Pm-3m RuAl(100) on P4mm BaTiO3(100); ML-r2SCAN+rVV10 with HSE06 band edges (remark: this method failed a lab check); electron Schottky barrier 0.5 eV
rhombohedral Al6Ge5(10-11) with a cubic YH2(110) overlayer; ML-r2SCAN+rVV10 with HSE06 band edges (remark: this method failed a lab check); electron Schottky barrier 0.4 eV
cubic RbCl(100) with a tetragonal Zr2Ni(211) overlayer; ML-r2SCAN+rVV10 with HSE06 band edges (remark: this method failed a lab check); electron Schottky barrier 1.0 eV
hexagonal InP(10-10) with a tetragonal VNi3(112) overlayer; ML-r2SCAN+rVV10 with HSE06 band edges (remark: this method failed a lab check); electron Schottky barrier 0.4 eV
Fm-3m InTe(100) on Pca21 HfO2(100); ML-r2SCAN+rVV10 with HSE06 band edges (remark: this method failed a lab check); electron Schottky barrier 2.0 eV
tetragonal HfO2(100) with a cubic V3Sn(100) overlayer; ML-r2SCAN+rVV10 with HSE06 band edges (remark: this method failed a lab check); electron Schottky barrier 1.7 eV
cubic GaSb(100) with a tetragonal NbP(101) overlayer; ML-r2SCAN+rVV10 with HSE06 band edges (remark: this method failed a lab check); electron Schottky barrier 0.5 eV
trigonal SiO2(10-10) with a hexagonal MoP(10-11) overlayer; ML-r2SCAN+rVV10 with HSE06 band edges (remark: this method failed a lab check); electron Schottky barrier 3.7 eV